triclinic Li4Ca4Mg3Ga4As4P6 (space group P-1) by ML-r²SCAN -> shear modulus 42 GPa
Ta(110)/LiNbO3(11−20) by ML-r2SCAN+rVV10 with HSE06 band edges -> electron barrier 0.8 eV